These calculated values have been blurred a little, so none is exact

formula & space group & case & method & remark & result \\
\hline
zircon, ZrSiO4 & - & La at a site normally held by Zr paired with a single N atom replacing O at nearest-neighbour distance & approximate HSE06 & La_Zr–N_O(+3) may not be converged; the host may rearrange around La_Zr–N_O(+3) & depth of the +3/+1 level below the CBM 4.43 eV \\
alpha-BeO & - & V_Be-V_O complex & approximate HSE06 & - & transition level below conduction band (+2/+1) 9.05 eV \\
WSe2 & - & Be in interstitial configuration, q = +2, bulk 2H & approximate HSE06 & - & long-range migration barrier (within the (0 0 1) plane) 0.49 eV \\
wurtzite ZnO & - & N on the O site & approximate HSE06 & - & 0/-1 charge-state transition energy above the VBM 1.26 eV \\
zinc-blende CdTe & - & Li substituting Cd and migrating via a Cd vacancy with charge -3 & approximate r2SCAN & The guest and the vacancy have formal charges of one sign, so they may repel, and be kept together only by the definition & migration enthalpy (in all three dimensions) 0.82 eV \\
GeO2 & - & mobile interstitial P in the +3 charge state, rutile & approximate HSE06 & - & migration enthalpy (in all three dimensions) 2.66 eV \\
zinc-blende GaAs & - & O_As substitution next to substitutional Te on the As sublattice & approximate HSE06 & - & energy lowering upon pairing, O_As(+1) + Te_As(+1) → O_As–Te_As(+2) 0.14 eV \\
hexagonal La2O3 & P-3m1 & interstitial H atom and O at an interstitial site side by side & approximate HSE06 & the host may rearrange around O_i(+2) & binding energy evaluated at the host's own trapped hole's level -1.08 eV \\
sapphire (Al2O3) & - & single Al vacancy in the first coordination shell of the Si-on-Al substitution & approximate HSE06 & Si_Al–v_Al(+2) can rearrange into a lower defect; the host may rearrange around Si_Al–v_Al(+2); Si_Al–v_Al can rearrange into a lower defect; the host may rearrange around v_Al(+1); v_Al can rearrange into a lower defect & association energy for Si_Al(+1) + v_Al(+1) → Si_Al–v_Al(+2) 0.53 eV \\
cubic Y2O3 & Ia-3 & N on O's site next to Si on Y's site & approximate HSE06 & - & association energy for N_O(+3) + Si_Y(+1) → N_O–Si_Y(+4) 1.78 eV \\
wurtzite GaN & P63mc & 1NN complex of F occupying one N site with the Sc-on-Ga substitution & approximate HSE06 & - & fixed-charge binding energy (q = +2) 0.09 eV \\
wurtzite AlN & - & Ca_Al substitution next to a vacancy on the nitrogen site & approximate HSE06 & - & energy gain upon Ca_Al(-1) + v_N(0) → Ca_Al–v_N(-1) 1.46 eV \\
monoclinic HfO2 & P21/c & nearest-neighbor pair of Mg substituting for Hf and Lu replacing a Hf atom & approximate HSE06 & the host may rearrange around Lu_Hf–Mg_Hf(-1) & ε(-1/-3) referenced to the valence band edge 1.61 eV \\
diamond-cubic Ge & Fd-3m & In on Ge's site next to P on Ge's site & approximate HSE06 & - & Fermi-level-dependent binding energy at the valence band's top 0.49 eV \\
cubic In2O3 & - & substitutional C on the O site paired with the Zr-on-In substitution at nearest-neighbour distance & approximate HSE06 & - & binding energy (positive if they attract) (between neutral defects) -0.17 eV \\
cubic BN & - & interstitial In atom, q = +1 & approximate r2SCAN & - & migration barrier (in all three dimensions) 5.9 eV \\
zinc-blende InP & - & Si at a site normally held by In and a vacant P site on neighbouring sites & approximate HSE06 & - & binding energy (positive if they attract) (between neutral defects) 0.71 eV \\
fcc Ir & - & Ir-site In with an adjacent Ir vacancy & approximate r2SCAN & - & migration enthalpy (in all three dimensions) 2.71 eV \\
monoclinic ZrO2 & P21/c & F at an O site beside C on the O site & approximate HSE06 & - & transition level above valence band (+5/-1) 2.88 eV \\
GaSb & - & S on interstitial sites, q = 0, zinc-blende & approximate HSE06 & The final single points moved r2SCAN's barrier by -0.23 eV, so it depends on the k-points, or on which electronic state a run finds & energy barrier for diffusion (excluding formation) (in all three dimensions) 0.8 eV \\
beta-Ga2O3 & C2/m & Si at a site normally held by Ga directly beside a single Si atom replacing Ga & approximate HSE06 & - & binding energy (positive if they attract) (between neutral defects) -0.13 eV \\
CaF2 & Fm-3m & Y_Ca-V_Ca pair & approximate HSE06 & the host may rearrange around Y_Ca–v_Ca(-3); at or just beyond a band edge in HSE06 & energy of the -1/-3 transition above the valence band top 9.51 eV \\
zinc-blende GaP & F-43m & substitutional Te on the P sublattice paired with Zn replacing a Ga atom & approximate HSE06 & - & binding energy for Te_P(+1) + Zn_Ga(-1) → Te_P–Zn_Ga(0) 0.57 eV \\
TiO2 & - & Mg atom at an interstitial site carrying total charge +2, anatase & approximate r2SCAN & - & kinetic barrier to long-range diffusion (in all three dimensions) 0.93 eV \\